ML estimates for known or invented materials.

formula & symmetry & method & plasma energy [eV] \\
\hline
Ca$_{23}$Si$_{4}$Ag$_{14}$Ir$_{5}$ & P-4m2 & ML-r²SCAN & 2.2 \\